Learned estimates of DFT results for known or invented materials (not calculations).

MgZnTe2 [P-4m2], (001) surface, from the bulk band edges by ML-r2SCAN => ionization potential 5.7 eV
Ba(O2)2 [C2], (100) surface, from the bulk band edges by ML-r2SCAN => ionization potential 4.9 eV
YSbSe4 [P21], (11-1) surface, from the bulk band edges by ML-r²SCAN+rVV10 => ionization potential 5.6 eV
Zr<sub>3</sub>Li<sub>2</sub>O<sub>7</sub> [Pbca, no. 61], (001) surface, from the bulk band edges by ML-HSE06 => ionization potential 7.9 eV
Al<sub>2</sub>BeO<sub>4</sub> [Fd-3m, no. 227], (100) surface, from the bulk band edges by ML-HSE06 => ionization potential 8.0 eV
Sb<sub>2</sub>Se<sub>2</sub>S [Pnma, no. 62], (110) surface, from the bulk band edges by ML-HSE06 => ionization potential 5.6 eV
CdRaTe2 [I-42d], (110) surface, from the bulk band edges by ML-r²SCAN+rVV10 => ionization potential 4.8 eV
chalcopyrite AlCuTe<sub>2</sub>, (001) surface, from the bulk band edges by ML-HSE06 => ionization potential 5.6 eV
Cr<sub>2</sub>Mn<sub>2</sub>O<sub>7</sub> [C2/m, no. 12], (010) surface, from the bulk band edges by ML-HSE06 => ionization potential 6.3 eV
Tl2CoCl4 [Pnma], (101) surface, from the bulk band edges by ML-HSE06 => ionization potential 7.2 eV
GaAsO4 [P3121], (10-12) surface, from the bulk band edges by ML-HSE06 => ionization potential 10.2 eV
BeCd<sub>4</sub>O<sub>5</sub> [Cmc2<sub>1</sub>, no. 36], (110) surface, from the bulk band edges by ML-HSE06 => ionization potential 6.4 eV
AcSc2In3Se6 [C2/m], (131) surface, from the bulk band edges by ML-r²SCAN+rVV10 => ionization potential 3.5 eV
MgB2C2 [Pmmn], (011) surface, from the bulk band edges by ML-HSE06 => ionization potential 4.4 eV
Ba<sub>2</sub>BO<sub>3</sub>F [Pnma, no. 62], (210) surface, from the bulk band edges by ML-HSE06 => ionization potential 5.4 eV
Rb<sub>3</sub>H<sub>6</sub>TeO<sub>6</sub>Br<sub>3</sub> [R-3c, no. 167], (11-20) surface, from the bulk band edges by ML-r2SCAN => ionization potential 6.1 eV